According to an ML model of a learned potential, non-crystalline (Al2O3)0.237(MgO)0.397(SiO2)0.321(Sc2O3)0.045 has a density of 2.79 g/cm³.